Estimates, from a fitted model

# ML-estimated lattice parameter a [Å]; ML-estimated shear modulus G [GPa]; ML-estimated tensile modulus [gigapascals]; ML-estimated volume per atom [Å³]; ML-estimated formation enthalpy per atom [eV/atom]
Tb₂Zn₂Pb [P4/mbm]: 7.2 36 93 23.3 -0.56
Ba2Sn2Fe2As4O [I4/mmm]: 4.21 34 84 23.2 -0.85
Cs₂NaMoF₆ [Fm3̄m]: 8.8 20 48.3 17.43 -2.97
Tb₀.₉₈Dy₀.₀₂Te [Fm3̄m]: 6.7 25 63 28.8 -1.75
Na₂Fe₃As₃ [P6̄m2]: 3.76 27 70 17.76 -0.34
Rb₃BeF₅ [P4/ncc]: 8.4 12 31.4 18.08 -3.22
K2CsWF6 [Fm-3m]: 8.8 14 35.7 18.89 -2.82
Cu2MgSiS0.4Se3.6 [I-42m]: 5.71 25 66 21.5 -0.69
Zn3CrO6 [R3]: 7.8 29 80 12.46 -1.73
Sc₃Ga₂Ni₂N₃ [I4/mmm]: 3.56 80 218 12.56 -1.22
CsMgFeF6 [Fd-3m]: 9.6 27 69 15.49 -3.14
BaTbFeNiO₅ [P4mm]: 3.88 65 163 12.84 -2.55
ZrNbSi [P4/nmm]: 3.88 80 223 17.88 -0.80
Li2PdBr6 [Fm-3m]: 7.8 7.7 19.9 25.3 -0.98
KYO2 [R-3m]: 3.42 55 139 15.93 -3.09
Na₂As₁₈Ge₁₇ [P31m]: 8.4 25 61 23.4 -0.11
LiAsCuO₄ [Fd3̄m]: 7.5 49 128 10.45 -1.59
Ce₅As₄₁ [I4/m]: 10.6 30 76 22.6 -0.39
CdAs₂H₂O₇ [P4̄2₁m]: 8.1 25 66 11.76 -1.37
Rb₂MgF₄ [I4/mmm]: 4.22 24 61 16.44 -3.40
Dy₃NiGaSe₇ [P6₃]: 9.8 30 79 22.9 -1.49
Ba₃Ga₂Ti₄O₁₄ [P321]: 7.1 59 158 13.08 -3.13
TlAl₃H₆S₂O₁₄ [R32]: 7.9 39 94 9.81 -1.91
Co0.59Ir2.41O4 [Fd-3m]: 8.0 66 174 11.26 -0.87